About these data: all values are estimated by a machine-learned model of the named method and are neither calculated nor measured. Some random noise has been added.

Using surrogate r2SCAN, we find that the dopant segregation energy for Ta at an interstitial site at the plane of contact between amorphous HfO2 and Si(001) (remark: an idealized interface; a learned potential made the glass) is 0.6 eV.
Within surrogate r2SCAN, the segregation energy for the Ti2AlN/Si(110) interface with a single Sc interstitial (remark: an idealized interface) comes to -2.84 eV.
Evaluating the minimum segregation energy (interface minus semiconductor interior, at the most favourable site) for an extra Mo atom between lattice sites sitting between the VIr film and the Si(111) surface (remark: an idealized interface) with surrogate r2SCAN gives about -1.7 eV.
Using surrogate r2SCAN, we find that the segregation energy (energy change on moving the dopant from inside the semiconductor to its most stable interface site) for the S-on-Si substitution at the buried interface of Fe3Si-covered Si(111) (remark: an idealized interface) is -2.0 eV.
Note on Sb substituting for Si where NbPt2 (relaxed from COD 1523673) meets Si(111) (remark: an idealized interface): segregation energy (final minus initial energy as the dopant leaves the semiconductor interior for the best interface site) with surrogate r2SCAN is -1.1 eV.
Result for P substituting for Si sitting between the Sn (white tin) film and the Si(001) surface (remark: an idealized interface), surrogate r2SCAN level, segregation energy: -0.9 eV.
System: the Mo interstitial at the boundary between Si(111) and a film of Mo3Ge (A15) (remark: an idealized interface); functional: surrogate r2SCAN; segregation energy (minimum dopant energy over interface sites minus its energy within the semiconductor): -2.5 eV.
Within surrogate r2SCAN, the best-site segregation energy for the Cr_i defect in the interfacial region of PtGe/Si(111) (remark: an idealized interface) comes to -1.66 eV.
What does surrogate r2SCAN give for the minimum segregation energy (interface minus semiconductor interior, at the most favourable site) of Bi substituting for Si at the buried interface of Ti-covered SiGe(110) (remark: an idealized interface)? -1.32 eV.
As for the Ge_Si substitutional defect at the boundary between Si(001) and a film of PtSn2 (remark: an idealized interface), the segregation energy per dopant atom with surrogate r2SCAN comes out at 0.20 eV.
Within the surrogate r2SCAN approximation, the minimum segregation energy (interface minus semiconductor interior, at the most favourable site) for N at an interstitial site at the interface of ZrH on Si(110) (remark: an idealized interface) takes the value about -3.0 eV.
Evaluating the interface segregation energy (lowest-energy interface site minus semiconductor bulk site) for Zr at an interstitial site at the boundary between Ge(001) and a film of Li (remark: an idealized interface) with surrogate r2SCAN gives -2.0 eV.
For an extra Sc atom between lattice sites at the plane of contact between Yb3Si5 (AlB2 type with ordered vacancies) and SiGe(001) (remark: an idealized interface), surrogate r2SCAN gives the solute segregation energy (energy with the dopant at its preferred interface site less that with it in the semiconductor) as about -1.4 eV.
For the energy of segregation (dopant at the optimal interface site minus dopant in the semiconductor) for the Zr interstitial at the interface of Al (fcc) on Si(110) (remark: an idealized interface), the surrogate r2SCAN value is -2.86 eV.
Modelling one Li atom in an interstitial position placed at the V3Si-on-Ge(110) interface (remark: an idealized interface) with surrogate r2SCAN, one finds that the segregation energy (energy change on moving the dopant from inside the semiconductor to its most stable interface site) is -1.2 eV.
Density functional theory with surrogate r2SCAN puts the segregation energy (dopant energy at the best interface site minus that inside the semiconductor) for the B-on-Si substitution at an interface site in the Ta (bcc)/SiGe(001) stack (remark: an idealized interface) at about -1.16 eV.
For a system consisting of a single Cu interstitial at the plane of contact between Ag and Ge(001) (remark: an idealized interface), the surrogate r2SCAN segregation energy (negative when the best interface site is more stable than a site inside the semiconductor) is about -1.2 eV.
